formula  functional  remark  hole barrier from the first layer into the second [eV]
interface of β-Al1.25In0.25Ga0.5O3 with β-(In0.125Ga0.875)2O3, pseudomorphic on β-AlGaO3(010)  an ML model of a dielectric-dependent hybrid + spin-orbit coupling  this method failed a lab check  -0.1
Ba0.5Sr0.5ZrO3/SrZrO3 on SrTiO3(001)  an ML model of a dielectric-dependent hybrid + spin-orbit coupling  this method failed a lab check  0.1
interface of β-Al0.5In0.25Ga1.25O3 with β-Al0.5In0.5GaO3, pseudomorphic on β-Al0.25Ga1.75O3(010)  an ML model of a dielectric-dependent hybrid + spin-orbit coupling  this method failed a lab check  -0.1
interface of PbSnO3 with BaZrO3, pseudomorphic on Ca0.5Pb0.5HfO3(001)  an ML model of a dielectric-dependent hybrid + spin-orbit coupling  this method failed a lab check  0.9
interface of KTaO3 with PbSnO3, pseudomorphic on BaTiO3(001)  an ML model of a dielectric-dependent hybrid + spin-orbit coupling  this method failed a lab check  -0.6
interface of β-(Al0.75In0.25)2O3 with β-AlGaO3, pseudomorphic on β-Al1.25In0.5Ga0.25O3(−201)  an ML model of a dielectric-dependent hybrid + spin-orbit coupling  this method failed a lab check  0.1
interface of β-(In0.125Ga0.875)2O3 with β-Al0.25In0.25Ga1.5O3, pseudomorphic on β-In0.25Ga1.75O3(001)  an ML model of a dielectric-dependent hybrid + spin-orbit coupling  this method failed a lab check  0.0
β-Al1.25Ga0.75O3/β-Al0.5In0.5GaO3 on β-Ga2O3(−201)  an ML model of a dielectric-dependent hybrid + spin-orbit coupling  this method failed a lab check  -0.7
interface of AgNbO3 with LaGa0.25Sc0.75O3, pseudomorphic on Ba0.5Pb0.5Zr0.5Ge0.5O3(001)  an ML model of a dielectric-dependent hybrid + spin-orbit coupling  this method failed a lab check  0.8
interface of SrSnO3 with LaScO3, pseudomorphic on KNbO3(001)  an ML model of a dielectric-dependent hybrid + spin-orbit coupling  this method failed a lab check  -0.8
interface of KTa0.5Sb0.5O3 with SrSn0.25Ti0.75O3, pseudomorphic on KNb0.25Sb0.75O3(001)  an ML model of a dielectric-dependent hybrid + spin-orbit coupling  this method failed a lab check  -0.5
KSbO3/Sr0.5Ca0.5HfO3 on GdScO3(001)  an ML model of a dielectric-dependent hybrid + spin-orbit coupling  this method failed a lab check  -0.1
β-Al0.75Ga1.25O3/β-Al1.5In0.5O3 on β-Ga2O3(001)  an ML model of a dielectric-dependent hybrid + spin-orbit coupling  this method failed a lab check  0.2
Ca0.5Pb0.5HfO3/LaScO3 on LaYO3(001)  an ML model of a dielectric-dependent hybrid + spin-orbit coupling  this method failed a lab check  0.8
interface of LaScO3 with SrZr0.75Sn0.25O3, pseudomorphic on PrScO3(001)  an ML model of a dielectric-dependent hybrid + spin-orbit coupling  this method failed a lab check  0.6
interface of β-(Al0.625Ga0.375)2O3 with β-(Al0.75Ga0.25)2O3, pseudomorphic on β-AlIn0.25Ga0.75O3(−201)  an ML model of a dielectric-dependent hybrid + spin-orbit coupling  this method failed a lab check  0.1
interface of SrSn0.25Ti0.75O3 with KTaO3, pseudomorphic on BaTiO3(001)  an ML model of a dielectric-dependent hybrid + spin-orbit coupling  this method failed a lab check  0.2
interface of β-(Al0.75In0.25)2O3 with β-(In0.25Ga0.75)2O3, pseudomorphic on β-AlGaO3(001)  an ML model of a dielectric-dependent hybrid + spin-orbit coupling  this method failed a lab check  -0.4
interface of β-(Al0.375Ga0.625)2O3 with β-Al0.5In0.25Ga1.25O3, pseudomorphic on β-In0.5Ga1.5O3(−201)  an ML model of a dielectric-dependent hybrid + spin-orbit coupling  this method failed a lab check  -0.1
interface of β-Al1.25In0.25Ga0.5O3 with β-AlIn0.25Ga0.75O3, pseudomorphic on β-Ga2O3(010)  an ML model of a dielectric-dependent hybrid + spin-orbit coupling  this method failed a lab check  -0.1
interface of BiScO3 with Ca0.5Pb0.5HfO3, pseudomorphic on LaGa0.25In0.75O3(001)  an ML model of a dielectric-dependent hybrid + spin-orbit coupling  this method failed a lab check  -0.3
interface of β-(Al0.75Ga0.25)2O3 with β-(Al0.25Sc0.75)2Se3, pseudomorphic on β-AlIn0.25Ga0.75O3(001)  an ML model of a dielectric-dependent hybrid + spin-orbit coupling  this method failed a lab check  -0.7
PbSnO3/PbTiO3 on SrHfO3(001)  an ML model of a dielectric-dependent hybrid + spin-orbit coupling  this method failed a lab check  -0.5
PbTiO3/Ba0.5Ca0.5TiO3 on PbTiO3(001)  an ML model of a dielectric-dependent hybrid + spin-orbit coupling  this method failed a lab check  0.9
interface of La0.5Y0.5ScO3 with SrSnO3, pseudomorphic on Sr0.5Ca0.5ZrO3(001)  an ML model of a dielectric-dependent hybrid + spin-orbit coupling  this method failed a lab check  0.7
interface of AgTaO3 with SrZr0.25Sn0.75O3, pseudomorphic on KTaO3(001)  an ML model of a dielectric-dependent hybrid + spin-orbit coupling  this method failed a lab check  1.2
interface of AgTaO3 with BiAlO3, pseudomorphic on BiAlO3(001)  an ML model of a dielectric-dependent hybrid + spin-orbit coupling  this method failed a lab check  0.0
interface of β-(Al0.25Ga0.75)2O3 with β-Al0.5In0.25Ga1.25O3, pseudomorphic on β-Al0.5Ga1.5O3(−201)  an ML model of a dielectric-dependent hybrid + spin-orbit coupling  this method failed a lab check  -0.2
interface of LaLuO3 with LaScO3, pseudomorphic on YLuO3(001)  an ML model of a dielectric-dependent hybrid + spin-orbit coupling  this method failed a lab check  0.3
interface of KSbO3 with LaGaO3, pseudomorphic on NdScO3(001)  an ML model of a dielectric-dependent hybrid + spin-orbit coupling  this method failed a lab check  -0.3
interface of β-Al1.5In0.25Ga0.25O3 with β-AlGaO3, pseudomorphic on β-Al0.75Ga1.25O3(−201)  an ML model of a dielectric-dependent hybrid + spin-orbit coupling  this method failed a lab check  0.1
interface of Sr0.5Pb0.5Hf0.25Ti0.75O3 with AgNbO3, pseudomorphic on LaScO3(001)  an ML model of a dielectric-dependent hybrid + spin-orbit coupling  this method failed a lab check  0.1